Surrogate-model predictions

ML-estimated r2SCAN+rVV10 run on MgPdF6 (0001) deposited on TiS3 (001) finished: interface separation energy = 0.42 J m⁻²
ML-estimated r2SCAN+rVV10 run on Mo(110) on ZrO2(100) (polar orthorhombic hafnia structure) (remark: this method failed a lab check: a work of adhesion's change between two substrates) finished: work of interfacial separation per unit area = 2.24 J m⁻²
ML-estimated r2SCAN+rVV10 run on Ti-ended Ti3AlC2 (0001) (312 MAX type)/Li (110) interface (remark: this method has passed no lab check, and failed one on pairs that react) finished: work of interfacial separation per unit area = 1.93 J m⁻²
ML-estimated r2SCAN+rVV10 run on AlInP2 (112) [zincblende (110)] deposited on cubic La2O3 (110) finished: interface separation energy = 1.72 J m⁻²
ML-estimated r2SCAN+rVV10 run on Nb5Se4 (100) deposited on CdCl2 (0001) (remark: this method failed a lab check: work of separation) finished: interface separation energy = 0.13 J m⁻²
ML-estimated r2SCAN+rVV10 run on KMgF3 (110) (cubic perovskite type)/Re (0001) interface (remark: this method failed a lab check: a work of adhesion's change between two substrates) finished: work of interfacial separation per unit area = 0.58 J m⁻²
ML-estimated r2SCAN+rVV10 run on WC (10-10) deposited on PtCoO2 (01-12) finished: interface separation energy = 3.02 J m⁻²
ML-estimated r2SCAN+rVV10 run on HfMo2 (110) deposited on Ti3AlC2 (0001) finished: interface separation energy = 3.97 J m⁻²